1. Rb4K2Zr2Se2BrClF8 (P4mm, #99): ML-r2SCAN effective d_33 along the optimum direction 2.9 pC/N
2. SrAg2SnTeS3 (P1, #1): ML-r2SCAN+rVV10 and r2SCAN effective d_33 along the optimum direction 26.9 pC/N
3. Lu3AgO6 (Cmc21): ML-r2SCAN and HSE06 effective d_33 along the optimum direction 6.0 pC/N
4. Si2Ag2Te3Se2 (P21): ML-r2SCAN effective d_33 along the optimum direction 5.6 pC/N